- NaHo0.1Y0.9S2: ML-estimated E_g ~ 3.88 electron volts